Estimates from a network trained on simulations for possibly hypothetical materials.

## MgFeAgF8 in I41/a
ML-r²SCAN+rVV10 results
m_e*: 6.2 m_0

## SrAgTaSe4 in P21/m
ML-HSE results
estimated band-gap energy: 2.39 eV

## SrZrNi10 (110) in Pmmm
ML-r²SCAN results
WF: 3.52 eV

## ZnGa4As4S in Cm, temperature: 300
ML-r²SCAN+rVV10 results
lattice contribution to the thermal conductivity at 300 K (directional average, single isotope per element, r2SCAN + BTE): 20.0 W/m-K

## SrGdInAg2S5 in P-1
ML-r²SCAN results
r2SCAN high-frequency relative permittivity: 6.93

## CaSrS2 in Cmcm, neutral point defect V_S, under sulfur-rich conditions
ML-r²SCAN+rVV10 results
formation energy E_f: 5.26 eV

## Mg2In3AlO8 in C2/m, neutral point defect V_O, under oxygen-rich conditions
ML-r²SCAN results
formation energy E_f: 4.56 eV

## Al4SiO4 (010) in Cmc21
ML-r²SCAN+rVV10 results
IP: 5.32 eV

## amorphous La83Y17 oxide
ML-r²SCAN with HSE06's shift results
remark: a learned potential made the glass; this method failed a lab check
estimated band gap energy by the Tauc method: 4.91 eV

## VPd2 on InGaAs2(110)
ML-r²SCAN results
γ_int: 0.28 J/m^2

## CuZn(110) on La-ended La2SiO5(010) (X1 oxyorthosilicate structure)
ML-r²SCAN+rVV10 with HSE06 band edges results
Schottky barrier height for electrons: 2.48 eV

## P63/mmc NiSb(10-10) on Pnma GaO2H(100)
ML-r²SCAN+rVV10 with HSE06 band edges results
remark: this method failed a lab check
Schottky barrier height for electrons: 1.65 eV